Properties predicted by machine learning for materials that may not exist (not first-principles results):

Within ML-r2SCAN, triclinic barium copper gallium fluoride (Ba₂Cu₂GaF₁₂) (P1̄) is found to have an electron band mass of 17.5 mₑ.
monoclinic cesium copper gallium iodide (Cs₂CuGaI₆) (Pm) was studied in ML-r²SCAN+rVV10, where its electron band mass equals 0.49 mₑ.
orthorhombic barium lanthanum copper telluride (BaLaCuTe₃) (Cmcm) was studied in ML-r2SCAN, where its electron band mass equals 0.57 mₑ.
orthorhombic Rb₂CsHS (Pna2₁) was studied in ML-r²SCAN+rVV10, where its electron band mass equals 0.56 mₑ.
N4H6O3 (P21/c) was studied in ML-r²SCAN+rVV10, where its electron band mass equals 7.5 mₑ.
Within ML-r2SCAN, monoclinic Na₂SHI (P2₁/m) is found to have an electron band mass of 0.34 mₑ.
Within ML-r²SCAN+rVV10, orthorhombic Zn₈B₁₂O₂₅ (Amm2) is found to have an electron band mass of 0.70 mₑ.
Within ML-r2SCAN, Rb2GaF5 (P4/mmm) is found to have an electron band mass of 0.61 mₑ.
Within ML-r²SCAN+rVV10, monoclinic lanthanum silver telluride (LaAgTe₂) (P2₁/m) is found to have an electron band mass of 0.51 mₑ.
Within ML-r²SCAN+U+rVV10, ZnTaMo3O8 (P21) is found to have an electron band mass of 4.4 mₑ.
Within ML-r2SCAN, triclinic AuSbAs₂O₈ (P1̄) is found to have an electron band mass of 0.56 mₑ.
Within ML-r²SCAN+rVV10, tetragonal rubidium neodymium telluride (RbNdTe₄) (P4/nbm) is found to have an electron band mass of 0.53 mₑ.
orthorhombic cesium lithium bromide (CsLi₃Br₄) (Cmcm) was studied in ML-r2SCAN, where its electron band mass equals 0.39 mₑ.
trigonal francium lanthanum niobium oxide (Fr₃LaNb₂O₈) (P3̄m1) was studied in ML-r2SCAN, where its electron band mass equals 0.57 mₑ.
monoclinic Rh₂Sn₂Am₂Ba₆O₁₇ (Pc) was studied in ML-r2SCAN, where its electron band mass equals 10.6 mₑ.
Within ML-r2SCAN, monoclinic strontium lead uranium oxide (Sr₄PbUO₈) (P2/m) is found to have an electron band mass of 22.9 mₑ.
Mg3Ga2Cl8 (C2/m) was studied in ML-r²SCAN+rVV10, where its electron band mass equals 1.07 mₑ.
triclinic zinc tungsten oxide (Zn₃WO₆) (P1̄) was studied in ML-r2SCAN, where its electron band mass equals 1.28 mₑ.
trigonal molybdenum tungsten sulfide (MoWS₆) (P3̄) was studied in ML-r2SCAN, where its electron band mass equals 0.74 mₑ.
orthorhombic scandium osmium hydride (ScOsH₅) (Cmcm) was studied in ML-r2SCAN, where its electron band mass equals 0.90 mₑ.
Within ML-r²SCAN, without spin-orbit coupling, over all directions, Ca2OI2 (Pnma) is found to have an electron band mass of 0.71 mₑ.
monoclinic Nb₉O₂₅As (C2) was studied in ML-r2SCAN, where its electron band mass equals 1.28 mₑ.
Within ML-r²SCAN+rVV10, C13H16F3NO (P-1) is found to have an electron band mass of 7.1 mₑ.
rhombohedral manganese hafnium chloride (Mn₃HfCl₈) (R3̄m) was studied in ML-r²SCAN+U+rVV10, where its electron band mass equals 3.0 mₑ.